Machine-learning estimates, not calculations

{"compound": "BaAg5 (0001) [P6/mmm]/CaMg2N2 (0001) [P-3m1] stack", "method": "ML-predicted r²SCAN+rVV10", "remark": "this method failed a lab check: work of separation", "work of separation W_sep [J/m2]": 1.15}
{"compound": "Li (110) [Im-3m]/Pb3O4 (100) [Pbam] stack", "method": "ML-predicted r²SCAN+rVV10", "remark": "this method failed a lab check: work of separation", "work of separation W_sep [J/m2]": 4.06}
{"compound": "Fm-3m HfO2(111) on Fm-3m GeTe(100)", "method": "ML-predicted r²SCAN+rVV10", "work of separation W_sep [J/m2]": 0.45}
{"compound": "CuTe (001) [Pmmn]/SrPd5 (10-10) [P6/mmm] stack", "method": "ML-predicted r²SCAN+rVV10", "work of separation W_sep [J/m2]": 1.64}
{"compound": "I4/mcm CoSn2(101) on R-3m PtTe(0001)", "method": "ML-predicted r²SCAN+rVV10", "work of separation W_sep [J/m2]": 0.72}
{"compound": "GaSb (110) [F-43m]/As2Te3 (201) [C2/m] stack", "method": "ML-predicted r²SCAN+rVV10", "work of separation W_sep [J/m2]": 0.28}
{"compound": "CaSnO3 (100) [Pnma]/ZrOS (110) [P2_13] stack", "method": "ML-predicted r²SCAN+rVV10", "work of separation W_sep [J/m2]": 1.95}
{"compound": "TaN (10−10) (tungsten carbide type)–Cu (001) interface", "method": "ML-predicted r²SCAN+rVV10", "remark": "this method has passed no lab check, and failed one on pairs that react", "work of separation W_sep [J/m2]": 2.13}
{"compound": "Mn2Au (001) [I4/mmm]/AuSn4 (010) [Ccce] stack", "method": "ML-predicted r²SCAN+rVV10", "work of separation W_sep [J/m2]": 2.48}
{"compound": "MoP (10-10) [P-6m2]/AgSbF6 (100) [Ia-3] stack", "method": "ML-predicted r²SCAN+rVV10", "remark": "this method failed a lab check: work of separation", "work of separation W_sep [J/m2]": 0.91}
{"compound": "Pm-3m LaMg(100) on Fddd TiSi2(111)", "method": "ML-predicted r²SCAN+rVV10", "work of separation W_sep [J/m2]": 2.77}
{"compound": "TiSb2 (101) [I4/mcm]/PdSi (111) [Pnma] stack", "method": "ML-predicted r²SCAN+rVV10", "work of separation W_sep [J/m2]": 1.95}